Machine-learning estimates, not calculations

Compound; Symmetry; Case; Method; Result
beta-trisilicon tetranitride; -; substitutional Hf on the Si site paired with substitutional As on the N site; ML-predicted HSE; Eb (neutral pair from neutral constituents, positive = bound) -0.11 eV
α-quartz germanium(IV) oxide; P3_121, no. 152; substitutional F on the O site paired with substitutional C on the O site; estimated HSE; Eb (EF at the CBM, positive = bound) 0.95 eV